# A fitted model's guesses for materials that may not exist

ML-r2SCAN+U gives La3SmFe4O12 (space group Pm, No. 6) an electron band mass of 9.5 mₑ.
ML-r2SCAN+rVV10 predicts that the (1 0 3) ordered CaSe0.5S0.5 surface (space group P4/nmm, No. 129) has a VBM depth below vacuum of 4.91 eV.
ML-PBEsol + spin-orbit coupling gives Hf2N (space group I-43m) an electrical resistivity at 300 K of 85 μΩ-cm.
ML-r2SCAN+rVV10 with HSE06 band edges gives a MgWO4(010)/LiRhO2(10-14) heterostructure a hole barrier from the film into the substrate of -2.47 eV.
ML-r2SCAN+rVV10 with HSE06 band edges predicts that BiOI monolayer in contact with Sn(100) (remark: this method failed a lab check) has an electron barrier height of -0.34 eV.
ML-HSE06 + spin-orbit coupling predicts that the In0.375Ga0.625As0.4375P0.5625–InP heterointerface grown on InP(110) (remark: this method failed a lab check) has a hole barrier from the first layer into the second layer of 0.35 eV.
ML-r²SCAN predicts that the (112) surface of MgNi3O4 (space group P4/mmm) (from the bulk band edges) has a VBM depth below vacuum of 5.16 eV.
ML-r2SCAN and r2SCAN+rVV10 predicts that Na2CeAcS4 (space group Fd-3m, No. 227) has a static relative permittivity of 12.8.
an ML model of a dielectric-dependent hybrid + spin-orbit coupling predicts that the LaGa0.75Sc0.25O3–BiAl0.75Ga0.25O3 heterointerface grown on NaTa0.25Nb0.75O3(001) (remark: this method failed a lab check) has an electron barrier from the first layer into the second layer of -2.62 eV.
ML-DD-RSH-CAM gives the point defect Li(Ca) in Ca5Ge2N6 (space group C2/c, No. 15) (remark: further charges may be stable) a (0/-) charge transition level above the VBM of 0.79 eV.
ML-PBEsol+U gives AlNbMoO7 (space group C2/m, No. 12) a clamped-ion dielectric permittivity ε(∞) of 4.39.
ML-r2SCAN+rVV10 gives monolayer α-In2Se3 (octahedral In down) on Fe(110) a W_ad (unrelaxed) of 3.93 J m-2.